Estimated by a model fitted to DFT

Task: estimate the estimated r²SCAN+rVV10 result for CuZn(110) in contact with Co2Si-structured Ni₂Si(100) (remark: this method has passed no lab check, and failed one on pairs that react).
Answer: separation work 3.03 J m-2

Q: What does estimated r²SCAN+rVV10 give for Zr₂Se(100) on a BaO₂(001) substrate (remark: this method failed a lab check: work of separation)?
A: The ideal work of separation (W_sep) is 2.23 J m-2.